Machine-learning estimates, not calculations

compound, functional, W_sep [J m⁻²]
TaB(010) (Cmcm) deposited on NbTe2(20-1) (C2/m), ML-predicted r2SCAN+rVV10, 2.55
Fm-3m Co2MnGa(111) on Fm-3m Cu(111), ML-predicted r2SCAN+rVV10, 3.65